Estimates, from a fitted model

Columns: ML-estimated atomic volume [Å³]; ML-estimated formation enthalpy [eV/atom]; ML-estimated Debye temperature θ_D [kelvin]; ML-estimated room-temperature thermal conductivity [W/mK]; ML-estimated H_V [GPa]
SrSn0.96Pb0.04: 34.3 -0.68 206 3.85 1.82
Ag3Zn(AlO2)5: 11.44 -2.5 469 3.80 9.9
FeH6BrO4: 10.84 -1.1 319 3.04 1.58
Er2CaS4: 23.3 -2.4 286 2.25 3.25
GaH10NCl3O3: 11.60 -1.0 288 1.06 0.75
Na2Al2As2O9: 12.34 -2.4 507 3.52 5.5
Na3Er(VO4)2: 13.85 -2.7 403 2.65 4.14
Sr9Eu2Fe2W3O24: 13.44 -2.9 380 1.88 6.8
LuNi2Bi2: 20.6 -0.40 179 13.8 2.54
Sr2ZrPdO6 [C2/m]: 12.83 -2.7 471 3.98 10.4
Sb2Se2O9: 14.28 -1.3 289 4.14 3.64
BaGaPO4F2: 12.83 -3.0 402 2.34 4.92
Ba6CoH5BrO: 24.8 -1.0 180 0.76 2.26
CoY(PO4)2: 11.82 -2.7 508 2.93 8.4
Sc2Ni: 18.94 -0.38 306 3.41 3.76
TlFe2Te3 [Cmcm]: 27.5 -0.21 150 1.94 1.04
K2LiTbCl6: 26.5 -2.4 223 0.89 0.73
Mg2Mn3O8: 10.17 -2.3 620 5.8 10.1
Ba2As4H2S2O17: 13.57 -1.8 308 1.40 2.96
ONbS2: 18.11 -1.5 301 3.61 4.14
PrAgP4O12: 13.43 -2.5 393 1.38 5.1
In2Sb2Te3Se2S9: 26.2 -0.27 187 0.77 1.12
Sr2ReO5: 13.68 -2.6 382 2.01 6.8
TePH9N3: 11.85 -0.24 239 1.93 1.16
Ce3Al2Ge2: 24.5 -0.76 271 1.74 5.0
CaGa2O3Se: 16.34 -2.3 354 2.58 4.89
Li2CeN1.8O0.2: 11.97 -1.3 505 6.5 6.6
Zr3S2NBr [P2_1/c]: 18.80 -1.8 323 7.1 5.6
SrZnTi2O6 [C2/c]: 11.50 -3.1 497 2.22 8.5
C7H9S4Hg2NO: 13.18 -0.05 187 1.21 1.24
BaTl2O4 [Pnma]: 15.61 -1.5 254 1.70 3.67
Ba4LaPTe: 41.0 -1.1 140 0.476 1.34